Approximate values: calculated results with some random noise added.

In the case of the AlAs/GaAs(001) heterojunction with an interfacial H interstitial (1.56×10¹⁴ per cm²) (remark: a nearly equal site gives another shift), the segregation energy (from the interior of AlAs) from approximate HSE06 is 0.05 eV.
Density functional theory with approximate HSE06 puts the segregation energy (from the interior of Al0.25Ga0.75N) for the Al₀.₂₅Ga₀.₇₅N/GaN(0001) heterojunction with an interfacial Cl interstitial (2.85×10¹⁴ per cm²) (remark: a nearly equal site gives another shift) at about -0.1 eV.
The predicted binding energy (positive if they attract) (between neutral defects) for S on Si's site next to S on Si's site in diamond cubic Si (Fd-3m), using approximate HSE06, is 2.1 eV.
Approximate r2SCAN with HSE06 band edges electron barrier for Si(110) contacted by ZrRu (remark: this method failed its lab check): about 0.6 eV.
The approximate r2SCAN+rVV10 with HSE06 band edges data give the electron barrier for I4/m Zr5Te4(110) on P-3m1 MgCl2(0001) (remark: this method failed a lab check: a barrier's change between two metals on one substrate) as 1.22 eV.
For an interstitial sodium atom paired with a substitutional indium dopant in Si, the binding energy (positive if they attract) (between neutral defects) at the approximate HSE06 level of theory is about 1.5 eV.
The value we adopt for the approximate r2SCAN free energy of segregation to grain boundaries of Mn-doped Ir at 850 K is -0.1 eV.
The approximate HSE06 prediction for the binding energy (positive if they attract) (between neutral defects) of an interstitial fluorine atom paired with boron substituting for carbon in 4H-SiC is about 2.99 eV.
Estimated conduction offset (film less substrate) for Pmn2₁ AgCd₂GaS₄(110) with a Pmn2₁ Ag₃AsS₄(110) overlayer (approximate r2SCAN+rVV10 with HSE06 band edges): about 0.50 eV.
Question: For Li as an interstitial at the interface of GaAs on Ge(001) (1.55×10¹⁴ per cm²), what is the segregation energy (from the interior of Ge) in approximate r2SCAN? Answer: 0.0 eV.
